Crystal  Space group  Case  Functional  Result
MnFePd14  P4/mmm  (112) surface  ML-r2SCAN  surface energy 1.63 J/m2
ScSi3N5  C2  -  ML-r2SCAN  shear modulus 106 GPa